According to ML-r2SCAN meta-GGA, RbNa3OsPdF13 (Pm, no. 6) has a mean electron effective mass of 20.7 electron masses.
According to ML-r2SCAN meta-GGA, glassy W16.3Nb6.2Si3In1.6O72.9 (remark: a learned potential made the glass) has a static dielectric constant of 11.0.
At the ML-r2SCAN meta-GGA level, La2MgPd5 (I4mm, no. 107) shows a bulk modulus of 88 GPa.
At the ML-r2SCAN+rVV10 level, CuSb2Te4 (Cmcm, no. 63) shows a predicted band gap of 0.00 eV.
At the ML-r2SCAN with HSE06's shift level, glassy GeSiTeSe (atomic ratio Ge:Si:Te:Se = 37:6:37:20) (remark: a learned potential made the glass; this method failed a lab check) shows a predicted Tauc gap of 0.65 eV.
At the ML-r2SCAN+rVV10 with HSE06 band edges level, the Fe(100)–1L HfS2 interface (remark: this method failed a lab check) shows an electron barrier of 0.37 eV.
At the ML-r2SCAN meta-GGA level, the (001) facet of AlCrO4F (C2/m, no. 12) (from the bulk band edges) shows an ionization potential of 9.39 eV.
According to ML-r2SCAN meta-GGA, CuAuGa2Se4 (I-42m, no. 121) has a plasma frequency of 0.79 eV.
At the ML-r2SCAN meta-GGA level, Ca9Ta5Hg6As15O5 (P21/m, no. 11) shows a hole mass of 0.49 m_e.
According to ML-RPBE, the (11-20) facet of Yb5Ta12Nb18Se40 (R-3, no. 148) has an adsorption energy of C by RPBE of 2.39 eV.
At the ML-r2SCAN+rVV10 with HSE06 band edges level, a film of K(110) on Pb-terminated PbTiO3(100) (tetragonal perovskite structure) shows an electron barrier of 0.47 eV.
At the ML-r2SCAN meta-GGA level, amorphous Si86Y14 oxynitride with 12% N (remark: a learned potential made the glass) shows a predicted gap with tail states of 3.97 eV.
At the ML-r2SCAN meta-GGA level, amorphous Se51Sr43Ta6 oxynitride with 15% N (remark: a learned potential made the glass) shows a formation energy of -2.13 eV/atom.
At the ML-r2SCAN with HSE06 band edges level, a Ti5Si3 contact on AlGaN2(10-10) (remark: this method failed a lab check) shows an electron barrier of 1.50 eV.
According to ML-r2SCAN+rVV10, In8Bi3 (C2/m) has a predicted band gap of 0.00 eV.
At the ML-r2SCAN meta-GGA level, glassy Ti20.7Si16.2O41.6N21.5 (remark: a learned potential made the glass) shows a formation energy of -2.24 eV/atom.
At the ML-HSE06+SOC level, the InxGa1−xAs (x = 0.75)/AlP1−xSbx (x = 0.5) interface, pseudomorphic on AlAs0.6875Sb0.3125(001) (remark: this method failed a lab check) shows a hole barrier from the first layer into the second of 0.23 eV.
At the ML-r2SCAN+rVV10 level, C7H6FrF3V4O3S (P21) shows a hole mass of 13.7 m_e.
At the ML-r2SCAN meta-GGA level, a Pd5B2 contact on 4H-SiC(000-1) shows an interface energy of 1.26 J/m².
According to ML-r2SCAN meta-GGA, Ga2S3 (Fddd) has a hole mass of 1.24 m_e.
At the ML-r2SCAN+rVV10 level, hexagonal YCu5(10-10) grown on hexagonal ScTe(10-10) (remark: this method failed a lab check) shows a work of separation of 1.42 J/m².
At the ML-HSE06 hybrid DFT level, the (10-11) facet of Al3YO6 (R-3, no. 148) (from the bulk band edges) shows an ionization potential of 7.57 eV.
At the ML-r2SCAN+rVV10 level, C16H20O3 (P-1, no. 2) shows a mean electron effective mass of 8.8 electron masses.
At the ML-HSE06 hybrid DFT level, MgTi2(PO4)3 (R-3c, no. 167) shows a predicted band gap of 0.14 eV.